Predictions of a model fitted to DFT for materials that may not exist

formula & symmetry & system & theory & surface energy [J/m^2] \\
\hline
YMgSi & P6$_3$/mmc, no. 194 & (10$\bar{1}$1) slab & ML-DFT-r2SCAN & 1.11 \\
Fe2MnGa & Immm & (114) surface & ML-DFT-r2SCAN & 1.91 \\
Ge$_{31}$MoAsTe$_7$Se$_{24}$ & Cm, no. 8 & (010) slab & ML-r²SCAN+rVV10 & 0.42 \\
Hf$_4$NbZn$_5$ & P4/mmm, no. 123 & (001) slab & ML-DFT-r2SCAN & 1.96 \\